Machine-learning estimates, not calculations

monoclinic Ba₂Bi₂O₅(100)/orthorhombic FeAs₂(001) stack | surrogate r2SCAN+rVV10 | work of separation 1.02 J/m²
P-6m2 WN(0001) on I4122 CdAs2(110) | surrogate r2SCAN+rVV10 (remark: this method failed a lab check: work of separation) | work of separation 2.26 J/m²
P21/m MoTe2(001) on I4/m Ti5Te4(110) | surrogate r2SCAN+rVV10 | work of separation 0.36 J/m²
cubic V(110)/cubic GaSb(110) stack | surrogate r2SCAN+rVV10 (remark: this method failed a lab check: work of separation) | work of separation 2.76 J/m²
tetragonal MnPt(110)/cubic Mo(110) stack | surrogate r2SCAN+rVV10 | work of separation 4.37 J/m²
tetragonal RuO₂(101)/cubic LiGa(111) stack | surrogate r2SCAN+rVV10 | work of separation 2.04 J/m²
P63/mmc Hf3Al3C5(0001) on Pm-3m ThRh3(100) | surrogate r2SCAN+rVV10 | work of separation 4.79 J/m²
cubic ZrW₂(100)/monoclinic LaTaO₄(100) stack | surrogate r2SCAN+rVV10 (remark: this method failed a lab check: work of separation) | work of separation 1.59 J/m²
SiC(110) (F4̄3m)/cubic BaZrO₃(100) stack | surrogate r2SCAN+rVV10 | work of separation 2.47 J/m²
hexagonal Be(101̄0)/tetragonal TaRu(101) stack | surrogate r2SCAN+rVV10 | work of separation 4.81 J/m²
cubic Nb₃Al₂C(100)/tetragonal Nb₄N₅(001) stack | surrogate r2SCAN+rVV10 | work of separation 3.46 J/m²
RuAl(110) on VN(110) (rock salt structure) | surrogate r2SCAN+rVV10 (remark: this method has passed no lab check, and failed one on pairs that react) | work of separation 3.69 J/m²
monoclinic Ni₃Sn₄(201̄)/tetragonal BiOBr(001) stack | surrogate r2SCAN+rVV10 (remark: this method failed a lab check: work of separation) | work of separation 0.37 J/m²
cubic SrHg(111)/cubic HfMo₂(111) stack | surrogate r2SCAN+rVV10 | work of separation 3.04 J/m²
tetragonal Ta₂Si(101)/hexagonal CoSn(202̄1) stack | surrogate r2SCAN+rVV10 | work of separation 3.53 J/m²
monoclinic ScTaO₄(111̄)/tetragonal BaTe₂(112) stack | surrogate r2SCAN+rVV10 | work of separation 0.96 J/m²
cubic LuS(100)/cubic Nb₃Au(100) stack | surrogate r2SCAN+rVV10 | work of separation 2.54 J/m²
orthorhombic ZrSi(010)/tetragonal Ba₂OTe(001) stack | surrogate r2SCAN+rVV10 (remark: this method failed a lab check: work of separation) | work of separation 0.47 J/m²
hexagonal K₃P(0001)/rhombohedral MgPdF₆(0001) stack | surrogate r2SCAN+rVV10 | work of separation 2.4 J/m²
Ir(001)/CaSnO₃(001) interface | surrogate r2SCAN+rVV10 (remark: this method failed a lab check: a work of adhesion's change between two substrates) | work of separation 2.24 J/m²
I41/amd Sn(101) on Pnma SrCaSi(101) | surrogate r2SCAN+rVV10 (remark: this method failed a lab check: work of separation) | work of separation 1.55 J/m²
tetragonal Ta₂Se(001)/cubic ThP(100) stack | surrogate r2SCAN+rVV10 | work of separation 0.71 J/m²
cubic VIr₃(111)/tetragonal MgH₂(101) stack | surrogate r2SCAN+rVV10 (remark: this method failed a lab check: work of separation) | work of separation 2.57 J/m²
P4/mcc NbTe4(111) on F-43m AgI(111)A | surrogate r2SCAN+rVV10 (remark: this method failed a lab check: work of separation) | work of separation 0.67 J/m²
tetragonal CaHI(001)/cubic ZnSe(100) stack | surrogate r2SCAN+rVV10 | work of separation 0.31 J/m²
cubic Ti₃AlC(100)/hexagonal Na₃P(0001) stack | surrogate r2SCAN+rVV10 (remark: this method failed a lab check: work of separation) | work of separation 0.88 J/m²
orthorhombic SrTa₂O₆(100)/rhombohedral MnTiO₃(011̄2) stack | surrogate r2SCAN+rVV10 | work of separation 1.34 J/m²
cubic PdGa(100)/hexagonal Ti₂InN(0001) stack | surrogate r2SCAN+rVV10 | work of separation 3.79 J/m²
Fm-3m Ir(111) on Fm-3m Al(110) | surrogate r2SCAN+rVV10 | work of separation 4.99 J/m²
I4/mmm Mn2Au(001) on Fm-3m NbN(100) | surrogate r2SCAN+rVV10 | work of separation 2.38 J/m²
Fe(110)/V₂C(111) interface | surrogate r2SCAN+rVV10 (remark: this method has passed no lab check, and failed one on pairs that react) | work of separation 4.27 J/m²